Estimated by a model fitted to DFT

estimated r2SCAN+rVV10 run on Pnma LaInO3(110) on Pnma LaBO3(011) finished: interfacial work of separation = 1.45 J/m^2
estimated r2SCAN+rVV10 run on tetragonal TiH2(101)/hexagonal Hf5Al3N(0001) interface finished: interfacial work of separation = 2.69 J/m^2
estimated r2SCAN+rVV10 run on Chevrel-phase Mo3Te4(10-11)/face-centered cubic Ag(111) interface finished: interfacial work of separation = 1.12 J/m^2
estimated r2SCAN+rVV10 run on P63/mmc AlTi4N3(0001) on Im-3m Na(111) finished: interfacial work of separation = 1.49 J/m^2
estimated r2SCAN+rVV10 run on L12 ThRh3(100)/CsCl-type HoMg(100) interface finished: interfacial work of separation = 4.21 J/m^2
estimated r2SCAN+rVV10 run on monoclinic ZrTe3(001)/orthorhombic CaNb2O4(100) interface (remark: this method failed a lab check: work of separation) finished: interfacial work of separation = 1.16 J/m^2
estimated r2SCAN+rVV10 run on orthorhombic PtGe2(101)/hexagonal Mo2GaC(10-10) interface finished: interfacial work of separation = 2.02 J/m^2
estimated r2SCAN+rVV10 run on cubic MgAg(111)/cubic AcH2(111) interface finished: interfacial work of separation = 1.39 J/m^2
estimated r2SCAN+rVV10 run on cubic KCl(110)/cubic C(100) interface finished: interfacial work of separation = 0.84 J/m^2
estimated r2SCAN+rVV10 run on CuZn(110) on VSi2(0001) (C40 structure) (remark: this method has passed no lab check, and failed one on pairs that react) finished: interfacial work of separation = 2.83 J/m^2
estimated r2SCAN+rVV10 run on Tl(0001)/Pd2Si(11−21) (Fe2P type) stack (remark: this method has passed no lab check, and failed one on pairs that react) finished: interfacial work of separation = 1.51 J/m^2
estimated r2SCAN+rVV10 run on CuAu(101) on VN(110) (rock salt structure) (remark: this method has passed no lab check, and failed one on pairs that react) finished: interfacial work of separation = 2.25 J/m^2
estimated r2SCAN+rVV10 run on CoAl(110) on OsO2(110) (rutile structure) (remark: this method has passed no lab check, and failed one on pairs that react) finished: interfacial work of separation = 2.89 J/m^2
estimated r2SCAN+rVV10 run on cubic ScPt3(110)/orthorhombic CaNb2O4(100) interface (remark: this method failed a lab check: work of separation) finished: interfacial work of separation = 2.21 J/m^2
estimated r2SCAN+rVV10 run on F-43m LiZnP(110) on P2/c GdTaO4(001) finished: interfacial work of separation = 0.89 J/m^2
estimated r2SCAN+rVV10 run on tetragonal NbAs(101)/bct Pa(101) interface finished: interfacial work of separation = 3.64 J/m^2